# Learned estimates of DFT results for materials that may not exist

KGa3Br8 [C2/m]
functional: ML-r2SCAN
formation energy: -1.06 eV atom⁻¹

Mg2Sc3Si3O12F [P2_1/m, No. 11]
functional: ML-r2SCAN
formation energy: -3.41 eV atom⁻¹

MgBi/ZrO2 interface
functional: ML-r2SCAN
remark: a learned potential made the glass
work per unit area to separate the interface without relaxation: 1.56 J m-2

amorphous Zr57La43 oxide
functional: ML-r2SCAN+rVV10
remark: a learned potential made the glass
mass density ρm: 5.82 g/cm3

Zn2MnSeN4 [I-42m, No. 121]
functional: ML-r2SCAN
effective mass of electrons: 0.78 m_0

Au4In2BiSb [I4/mmm]
functional: ML-r2SCAN
formation energy: -0.06 eV atom⁻¹

Ba2ZnTeO6 (311) surface [Fm-3m, No. 225]
functional: ML-PBEsol
ionization energy: 4.45 eV

LiCuFeSnS4 (100) surface [Pc, No. 7]
functional: ML-r2SCAN+rVV10
ionization energy: 5.46 eV

NaPt2S3 [R-3m, No. 166]
functional: ML-HSE06
high-frequency relative permittivity: 7.70

Ra3WO6 [R-3]
functional: ML-r2SCANh
remark: without LO-TO splitting
highest-frequency Γ mode without LO–TO splitting: 774 cm-1

Ti4GaSe3 (103) surface [I4/mmm, No. 139]
functional: ML-r2SCAN
vacuum work function: 3.79 eV

ZrW2 (110) on top of K2Te (111)
functional: ML-r2SCAN+rVV10 with HSE06 band edges
remark: this method failed a lab check
barrier height ΦBn: 0.11 eV

LiBiTi2O6 (02-21) surface [R3, No. 146]
functional: ML-r2SCAN+rVV10
surface formation energy: 1.15 J m-2

C2/m Lu2Si2O7(110) on P4/nmm SnO(001)
functional: ML-r2SCAN+rVV10 with HSE06 band edges
valence band offset ΔEv (positive if lower in SnO): -3.64 eV

CuRhTi2O6 [C2/m, No. 12]
functional: ML-r2SCAN
ε(0): 19.1

Fe9Co3Ge2B4 (101) surface [Pmm2, No. 25]
functional: ML-r2SCAN
vacuum work function: 4.56 eV